{"compound": "NH4MnPO4·H2O", "space_group": "Pnma", "method": "ML-r2SCAN+rVV10", "hole effective mass [m_0]": 11.9}